ML-r²SCAN+rVV10 with HSE06 band edges predicts that a rhombohedral MoS₂(0001)/Ba₃SiO₅(112) stack has a band offset VBM(film) − VBM(substrate) of -0.52 eV.
ML-r²SCAN gives IrSn2 on O-terminated diamond(111) an interface energy per unit area of -1.84 J m⁻².
ML-HSE06 predicts that SrCaNi4O8 (Pm) has an enthalpy of formation of -1.57 eV/atom.
ML-r²SCAN+rVV10 predicts that monolayer ZrS2 on HfTe2 has an unrelaxed work of adhesion of 0.23 J m⁻².